According to ML-r2SCAN, quasi-harmonic to first order, MnGeO4 (I4_1md) has a r2SCAN-calculated average linear thermal expansivity at T = 300 K of 4.9 ppm/K.
At the ML-r2SCAN+rVV10 level, the (10-14) surface plane of rubidium indium telluride RbInTe2 (R-3m) shows a valence band maximum below the vacuum level of 4.60 eV.
At the ML-HSE06 hybrid DFT level, niobium substituting for zirconium in zirconium(IV) nitride (I-43d) (remark: further charges may be stable) shows a (+/0) donor level above the valence band of 1.58 eV.
According to ML-r2SCAN+U, Cu2Co3O5 (Pc) has an effective mass of a hole (m*h) of 4.5 m₀.
According to ML-r2SCAN meta-GGA, Zn3Fe2GeS8 (C2/m) has a shear modulus of 31.6 GPa.
At the ML-r2SCAN+rVV10 level, Cmc21 BaZnF4(010) on P4/nmm ZrS(001) (remark: this method failed a lab check) shows a work of interfacial separation of 0.58 J m-2.
At the ML-r2SCAN meta-GGA level, intermetallic ScTi5Fe6 (Immm) shows an estimated Eg of 0.00 eV.
According to ML-r2SCAN meta-GGA, the (110) surface of Ti4TaTe4 (I4/m) has a surface formation energy of 0.34 J m-2.